compound	space group	theory	predicted electronic band gap [eV]
tetragonal Cu2CaHf3O9	P4/mmm	ML-HSE06	2.44
monoclinic Ca2Zn(NbO4)2	C2/m	ML-HSE06	5.10
Fr2PdI2Cl4	I4/mmm	ML-HSE06	1.28
monoclinic Ti5Si2As3P3N2	P21/c	ML-HSE06	0.00